Machine-learning estimates, not calculations

{"formula": "pyrite-type PdSb2(111) on top of monoclinic CuNbO3(021)", "xc": "ML-r2SCAN+rVV10", "remark": "this method failed a lab check: work of separation", "work of separation (WoS) [J/m^2]": 1}